Approximate values from a learned model for materials that may not exist (not calculations):

According to ML-DD-r2SCANH with spin-orbit coupling, monoclinic Sr₅Ge₂N₆ in #15 has an estimated band gap of 3.06 eV.
At the ML-r²SCAN level, monoclinic Yb₃Sc₃C₅ in #12 shows an estimated band gap of 0.00 eV.
According to ML-r²SCAN, a neutral iron vacancy (V_Fe) in orthorhombic Pt₃Fe₁₃ in #38 (Fe-rich) has a formation energy of 1.42 eV.
At the ML-r²SCAN level, tetragonal In₇AuBa₂ in #115 shows a plasma frequency of 4.03 eV.
According to ML-PBE0, cubic TiAcLuRaO₆ in #216 (remark: without LO-TO splitting) has a highest zone-center phonon frequency of 759 cm⁻¹.
According to ML-r²SCAN, the (100) face of tetragonal Pt₅Sn₆Al₂MnY₆ in #139 has an adsorption energy of NH3 by r2SCAN of -1.16 eV.
According to ML-r2SCAN+rVV10, amorphous Zr₁₄.₄La₁₂.₃Si₅.₁B₄.₃O₆₃.₉ (remark: a learned potential made the glass) has a Young's modulus of 95 GPa.
According to ML-r2SCAN+rVV10, P43212 ZnP2(001) on Pm-3m SrZrO3(100) (remark: this method failed a lab check) has a work of separation of 0.98 J/m².
At the ML-r²SCAN level, orthorhombic CoLi₅H₈ in #65 shows a mean electron effective mass of 0.77 electron masses.
At the ML-r²SCAN level, amorphous Ta85As15 oxide (remark: a learned potential made the glass) shows a formation energy of -2.69 eV/atom.
At the ML-r2SCAN+rVV10 level, P63/mmc Cr2AlC(0001) on I4/mmm CaO2(001) (remark: this method failed a lab check) shows a work of separation of 6.37 J/m².
At the ML-r²SCAN level, tetragonal AuNi₂Pt₉ in #123 shows a formation energy of -0.03 eV per atom.
At the ML-r²SCAN level, monoclinic Sn₃Ag₁₄Ti₂Y₉S₂₈ in #13 shows a shear modulus of 21.8 GPa.
At the ML-r²SCAN level, hexagonal Si₆TiBi₂ in #189 shows a bulk modulus of 65 GPa.
According to ML-r2SCAN+rVV10, monoclinic Sc₂K₂TeS₆ in #12 has a shear modulus of 24.7 GPa.
At the ML-r2SCAN+rVV10 level, BiInS2 in R3m (remark: without LO-TO splitting) shows a highest zone-center phonon frequency of 241 cm⁻¹.
According to ML-r2SCAN+rVV10, lithium(110) in contact with anatase-type titanium dioxide (101) (remark: this method failed a lab check) has a work of separation of 1.78 J/m².
According to ML-r²SCAN, the (11-3) face of monoclinic NdSr₂SbO₆ in #14 (remark: 4f levels left out) has an ionization potential of 5.42 eV.
At the ML-r2SCAN+rVV10 level, triclinic C₁₇H₁₈V₂O₃ in #2 shows a mean electron effective mass of 19.1 electron masses.
According to ML-r2SCAN+rVV10 with HSE06 band edges, F-43m HoNiSb(110) on F-43m SiC(110) (remark: 4f levels left out) has a valence offset (film less substrate) of 1.45 eV.
According to ML-r²SCAN, tetragonal Sn₂CrFeTa₂ in #122 has a bulk modulus of 157 GPa.
According to ML-r²SCAN, Os solute in Mo at 900 K has a free energy of segregation to grain boundaries of -0.85 eV.
According to ML-r²SCAN, the (010) surface of Ba3Sb2O6 in P-1 has a surface energy of 0.38 J/m².
At the ML-r2SCAN+rVV10 with HSE06 band edges level, P42/nmc ZrO2(001) on P42/mnm SnO2(110), fit 2 shows a valence offset (film less substrate) of -0.30 eV.